A fitted model's guesses for known or invented materials

Calculations on a V_{Si}^{0} center in Ni3Si4 (#12) (Si-rich conditions) with ML-DFT-r2SCAN yield a defect formation energy of 1.46 eV.
Calculations on BiOBr monolayer supported on IrTe2 with ML-r2SCAN+rVV10 with HSE06 band edges (remark: this method failed a lab check) yield an electron Schottky barrier of 0.17 eV.
Calculations on a film of orthorhombic MgTi2O5(001) on cubic TaC(100) with ML-r2SCAN+rVV10 (remark: this method failed a lab check) yield a work of separation of 1.31 J/m^2.
With ML-r2SCANh, we obtain for La3NbO7 (#63) an optical dielectric constant of 4.45.
With ML-DFT-r2SCAN, we obtain for the (010) surface of Li3CuS8 (#14) (from the bulk band edges) an ionization potential of 5.18 eV.
With ML-r2SCAN+U, we obtain for La9Al6Co7Ag2O35 (#164) an E_form of -2.73 eV atom⁻¹.
With ML-DFT-r2SCAN, we obtain for Ca7CoAg7Ge14Pd10 (Immm) a plasma frequency of 3.38 eV.
Calculations on cubic ScB12(100)/orthorhombic SiS2(110) with ML-r2SCAN+rVV10 with HSE06 band edges (remark: this method failed a lab check) yield an electron Schottky barrier of 0.87 eV.
With ML-r2SCAN+rVV10, we obtain for Al(001) deposited on Mo-terminated Mo2B(001) (remark: this method failed a lab check) a work of separation of 4.18 J/m^2.
With ML-DFT-HSE06, we obtain for C on N's site in Ba3P6O6N8 (P-3) (remark: further charges may be stable) a charge-state transition level (0/-) referenced to the VBM of 1.45 eV.
Calculations on ScW3B4 (#25) with ML-DFT-r2SCAN yield a bulk elastic modulus of 294 GPa.
With ML-DFT-r2SCAN, we obtain for Ag2ZnSiTe2S2 (Fmm2) an E_form of -0.35 eV atom⁻¹.
Calculations on Sc2RhPd (#26) with ML-DFT-r2SCAN yield an estimated energy band gap of 0.00 eV.
Calculations on a β-Al0.75In0.5Ga0.75O3/β-Ga1.75Al0.25O3 heterostructure (substrate: β-Al0.5Ga1.5O3(001)) with an ML model of a dielectric-dependent hybrid + SOC (remark: this method failed a lab check) yield a ΔEv (β-Al0.75In0.5Ga0.75O3 relative to β-Al0.25Ga1.75O3) of 0.18 eV.
Calculations on K migration by the vacancy mechanism in K2SeO3 (P21/c) (charge: 1, path: the easiest) with ML-r2SCAN on a learned potential's paths yield a barrier height for migration of 0.43 eV.
With ML-HSE06 + SOC, we obtain for a CdTe/Al0.9375In0.0625As heterostructure (substrate: GaAs(001)) (remark: this method failed a lab check) a ΔEc (In0.0625Al0.9375As relative to CdTe) of 0.42 eV.
Calculations on LaMg2Zn (#216) with ML-DFT-r2SCAN yield an estimated energy band gap of 0.00 eV.
Calculations on the (114) surface of MnPd4Zn3 (#139) with ML-DFT-r2SCAN yield a surface energy per unit area of 1.44 J/m^2.
With an ML model of a dielectric-dependent hybrid + SOC, we obtain for a KSb0.25Nb0.75O3/KTaO3 heterostructure (substrate: Y0.5Bi0.5Al0.25Sc0.75O3(001)) (remark: this method failed a lab check) a ΔEv (KNb0.75Sb0.25O3 relative to KTaO3) of -0.04 eV.
Calculations on amorphous Ta0.43Hf0.37B0.2Ox with ML-DFT-r2SCAN (remark: a learned potential made the glass) yield a total dielectric constant (electronic + ionic) of 15.0.
Calculations on amorphous Sc61La35Y4 oxynitride with 26% N with an ML model of a learned potential yield a ρ of 4.82 g cm⁻³.
With ML-DFT-r2SCAN, we obtain for the (10-17) surface of Li3Rh3Pd2Sb2 (#166) an electron work function of 3.93 eV.
With ML-DFT-HSE06, we obtain for a Ge_{B} center in takedaite (tricalcium diborate) (remark: further charges may be stable) a charge-state transition level (+/0) referenced to the VBM of 2.83 eV.
Calculations on amorphous Sb16Se78S6 with ML-r2SCAN+rVV10 (remark: a learned potential made the glass) yield a ΔE_form of 0.01 eV atom⁻¹.